Task: estimate the ML-r2SCAN+rVV10 result for BeLi2SeBr2 in Cmc2_1.
Answer: distance to the next conduction band 0.29 eV

Q: What does ML-DFT-r2SCAN give for Sc2Ni12Ga7 in P-3?
A: The interband ε2 (0.75 eV) is 61.

Task: estimate the ML-r2SCAN+rVV10 result for the C54 RuAl2 (101)/corundum-type Cr2O3 (0001) interface, coincidence cell 2.
Answer: interface dipole 1.45 eV

Q: What does ML-DFT-r2SCAN give for Zr12Zn3Al in P4/mmm?
A: The reflectance (650 nm) is 60.9 %.

Q: What does ML-r2SCAN+rVV10 give for Sc6PTe3Se2 in C2/m?
A: The elastic constant (C13) is 51 GPa.

Task: estimate the ML-DFT-r2SCAN result for Zn3PN in Pnma.
Answer: mean longitudinal polar phonon 33.9 meV

Task: estimate the ML-DFT-r2SCAN result for Cu5Si4Sb2Pt6Au in I-4.
Answer: interband ε2 (1 eV) 35.6

Task: estimate the ML-r2SCAN+U result for MgVO3 in Pnma.
Answer: log moment slope with log volume 0.60

Q: What does ML-DFT-r2SCAN give for PrTaO4 in P21/c (remark: 4f levels left out)?
A: The gap slope with pressure is 9 meV/GPa.

Q: What does ML-r2SCAN+U give for WCa2Co3O6 in C2/m (for T = 300 K)?
A: The frequency below which heat is carried (50%) is 60.6 cm-1.

Task: estimate the ML-DFT-r2SCAN result for Ti10Hf2N14O3 in P2_1.
Answer: cohesive energy with spin-orbit coupling 6.61 eV/atom

Q: What does ML-DFT-r2SCAN give for ScTiNbB6 in P63/mmc?
A: The density is 5.05 g/cm³.

Q: What does ML-DFT-r2SCAN give for Al2CaSr7O12 in P-4?
A: The mean phonon frequency is 290 cm-1.

Q: What does ML-DFT-r2SCAN give for Ga2Pt2Hf in P2_1/m?
A: The cohesive energy with spin-orbit coupling is 5.22 eV/atom.

Q: What does ML-DFT-r2SCAN give for Sr3Cu6Sb5TeN in R-3?
A: The absorption of a small sphere in water (400 to 700 nm) is 13.9 μm²/μm³.

Q: What does ML-PBE0 give for Li2SrMgF6 in R3?
A: The net magnetic moment is 0.000 μB/atom.